Approximate values: calculated results with some random noise added.

If approximate r2SCAN is used for Ta(i) migration in corundum alumina (q=+2, unpaired electrons: 1), the resulting upper limit on E_mig for 3D diffusion is about 2.8 eV.
Approximate r2SCAN upper limit on E_mig for 3D diffusion for Al migration by the vacancy mechanism in SiC (P63mc, 4H, on Si's site, paired with a vacancy of Si, charge -1, unpaired electrons: 2): 5.52 eV.
According to approximate r2SCAN, the upper limit on E_mig for 3D diffusion for Ag(i) migration in ordered crystalline IGZO (q=+1) equals 3.5 eV.
Q: What is the approximate r2SCAN upper limit on E_mig for 3D diffusion for Co(i) migration in hexagonal lanthanum oxide (q=+1, unpaired electrons: 2)? A: about 1.3 eV.
Using approximate r2SCAN, we find that the (0 1 0) in-plane migration barrier (upper bound) for Ge(i) migration in ordered ferroelectric HZO (q=+4) is about 3.04 eV.
